Machine-learning estimates.

Compound; Symmetry; Method; Remark; Result
Hg2W2O7; P-1; ML-r²SCAN; -; average LTC at 300 K excluding isotope scattering, from r2SCAN Boltzmann transport calculations 2.22 W m-1 K-1
amorphous Hf64Si20Zr16 oxide; -; ML-r²SCAN with HSE06's shift; "a learned potential made the glass; this method failed a lab check"; predicted Tauc gap 5.49 eV
PdCaBaSi3; Fmmm, no. 69; ML-r²SCAN; -; predicted band gap Eg 0.00 eV
C15H15Cl2N3O4; P-1, no. 2; ML-r²SCAN+rVV10; -; conduction-band effective mass 8.7 m₀
Ag6Te4As6Au3; P1, no. 1; ML-r²SCAN+rVV10; -; Drude plasma frequency 2.44 eV
Ta2Co2GaAs; I-42d; ML-r²SCAN+rVV10; -; E_form -0.45 eV atom⁻¹
orthorhombic CsPbBr3(010) grown on cubic CaSe(100); -; ML-r²SCAN+rVV10 with HSE06 band edges; -; valence band lineup (film measured from the substrate) -0.05 eV
Mn5CuLiTe8; P-42m, no. 111; ML-r²SCAN; -; predicted band gap Eg 0.00 eV
C3H10N2O3; P21/c, no. 14; ML-HSE06; -; clamped-ion dielectric permittivity ε(∞) 2.34
cubic Xe(100) grown on cubic AlP(110); -; ML-r²SCAN+rVV10 with HSE06 band edges; -; valence band lineup (film measured from the substrate) -1.98 eV
AgGe4Au; P-6m2; ML-r²SCAN; -; E_form 0.20 eV atom⁻¹
tetragonal CuInSe2(110)/cubic Si(100) stack, fit 4; -; ML-r²SCAN+rVV10; this method failed a lab check; W_sep 1.40 J/m^2